compound & space group & functional & imaginary part of the interband dielectric function at 5 eV \\
\hline
Cu$_2$N$_2$Au$_3$ & R$\bar{3}$m, #166 & ML-DFT (r2SCAN) & 6.64 \\
Tm$_5$Ge$_3$N & Cc, #9 & ML-DFT (r2SCAN) & 8.6 \\
SnZnIn & P6$_3$/mmc, #194 & ML-DFT (r2SCAN) & 1.49 \\
Mn$_3$Fe$_3$Co$_6$Si$_4$ & P4/nmm, #129 & ML-DFT (r2SCAN) & 7.90 \\
NbIr2Pt & Fdd2 & ML-DFT (r2SCAN) & 11.7 \\
Cu2InGa3 & P-4m2 & ML-DFT (r2SCAN) & 4.26 \\
BaLaSc4Se7 & P-1 & ML-r2SCAN+rVV10 & 8.27 \\
Pa$_2$Zn$_4$Co$_4$Pt & Im$\bar{3}$m, #229 & ML-DFT (r2SCAN) & 8.7 \\